amorphous SiO2/HfO2 with an oxide layer of 75% V and 25% Ti / ML-r²SCAN (remark: a learned potential made the glass; this method failed a lab check; the HfO2 is largely crystalline) / threshold shift: -0.220 V
SiO2/HfO2 (amorphous, oxide dipole layer with La/Ga = 50/50) / ML-r²SCAN (remark: a learned potential made the glass; this method failed a lab check; the HfO2 is largely crystalline) / threshold shift: -0.363 V
SiO2/HfO2 (amorphous, oxide dipole layer with P/Y = 50/50) / ML-r²SCAN (remark: a learned potential made the glass; this method failed a lab check; the HfO2 is largely crystalline) / threshold shift: -0.332 V
amorphous SiO2/HfO2 with an oxide layer of 75% Nb and 25% W / ML-r²SCAN (remark: a learned potential made the glass; this method failed a lab check; the HfO2 is largely crystalline) / threshold shift: -0.226 V
SiO2/HfO2 (amorphous, oxide dipole layer with Sr/Na = 75/25) / ML-r²SCAN (remark: a learned potential made the glass; this method failed a lab check; the HfO2 is largely crystalline) / threshold shift: -1.323 V
SiO2/HfO2 (amorphous, oxide dipole layer with B/Ag = 75/25) / ML-r²SCAN (remark: a learned potential made the glass; this method failed a lab check; the HfO2 is largely crystalline) / threshold shift: -0.624 V
a-SiO2/TmO_x/a-HfO2 / ML-r²SCAN (remark: a learned potential made the glass; this method failed a lab check; the HfO2 is largely crystalline) / threshold shift: -0.244 V
SiO2/HfO2 (amorphous, oxide dipole layer with Sm/Te = 50/50) / ML-r²SCAN (remark: a learned potential made the glass; this method failed a lab check; the HfO2 is largely crystalline) / threshold shift: -0.532 V
SiO2/HfO2 (amorphous, oxide dipole layer with Ra/Dy = 75/25) / ML-r²SCAN (remark: a learned potential made the glass; this method failed a lab check; the HfO2 is largely crystalline) / threshold shift: -0.944 V
SiO2/HfO2 (amorphous, oxide dipole layer with Zr/U = 75/25) / ML-r²SCAN (remark: a learned potential made the glass; this method failed a lab check; the HfO2 is largely crystalline) / threshold shift: -0.145 V
amorphous SiO2/HfO2 with an oxide layer of 50% Mg and 50% Te / ML-r²SCAN (remark: a learned potential made the glass; this method failed a lab check; the HfO2 is largely crystalline) / threshold shift: -0.524 V
amorphous SiO2/HfO2 with an oxide layer of 50% Gd and 50% Ta / ML-r²SCAN (remark: a learned potential made the glass; this method failed a lab check; the HfO2 is largely crystalline) / threshold shift: -0.209 V
amorphous SiO2/HfO2 with an oxide layer of 75% Nb and 25% Ti / ML-r²SCAN (remark: a learned potential made the glass; this method failed a lab check; the HfO2 is largely crystalline) / threshold shift: -0.198 V
SiO2/HfO2 (amorphous, oxide dipole layer with Dy/U = 75/25) / ML-r²SCAN (remark: a learned potential made the glass; this method failed a lab check; the HfO2 is largely crystalline) / threshold shift: -0.263 V
SiO2/HfO2 (amorphous, oxide dipole layer with Nb/Sc = 50/50) / ML-r²SCAN (remark: a learned potential made the glass; this method failed a lab check; the HfO2 is largely crystalline) / threshold shift: -0.110 V
amorphous SiO2/HfO2 with an oxide layer of 75% Lu and 25% U / ML-r²SCAN (remark: a learned potential made the glass; this method failed a lab check; the HfO2 is largely crystalline) / threshold shift: -0.138 V